Neural-network predictions for real and hypothetical materials

ML-r²SCAN with HSE06 band edges run on interface between CoIn3 and aluminum antimonide (001) (remark: this method failed a lab check) finished: n-SBH = 0.99 eV
ML-r²SCAN with HSE06 band edges run on interface between dinickel silicide and In2AsP(110) (remark: this method failed a lab check) finished: n-SBH = -0.15 eV
ML-r²SCAN with HSE06 band edges run on interface between TiRh3 and aluminum nitride (0001) (remark: this method failed a lab check) finished: n-SBH = 3.20 eV
ML-r²SCAN with HSE06 band edges run on interface between BeAu and cadmium selenide (0001) (remark: this method failed a lab check) finished: n-SBH = -0.22 eV
ML-r²SCAN with HSE06 band edges run on interface between Nb3Ga and 4H-SiC(000-1) (remark: this method failed a lab check) finished: n-SBH = 1.48 eV
ML-r²SCAN with HSE06 band edges run on LuSi on AlN(10-10) (remark: this method failed a lab check) finished: n-SBH = 2.49 eV
ML-r²SCAN with HSE06 band edges run on interface between Nb2AlC and boron phosphide (110) (remark: this method failed a lab check) finished: n-SBH = 1.20 eV
ML-r²SCAN with HSE06 band edges run on interface between HfNi2Si2 and AlGaN2(0001) (remark: this method failed a lab check) finished: n-SBH = 0.99 eV